ML estimates for materials that may not exist

Within ML-r2SCAN with HSE06's shift, amorphous Sr78Ca22 oxynitride with 30% N (remark: a learned potential made the glass; this method failed a lab check) is found to have a predicted Tauc gap of 2.38 eV.